| Formula | Space group | Method | Remark | Result |
|---|---|---|---|---|
| IrRh(0001) slab | R-3m | ML-r2SCAN | - | surface energy 2.41 J/m2 |
| GeHfO4 | I-4 | ML-r2SCAN+U | without LO-TO splitting | top optical phonon 914 cm-1 |
| amorphous La65Nb30Cu5 oxide | - | ML-r2SCAN+rVV10 | a learned potential made the glass | Young's modulus 79 GPa |
| HfNb2Te2 | I4/mmm | ML-HSE06 | - | estimated band gap 0.00 eV |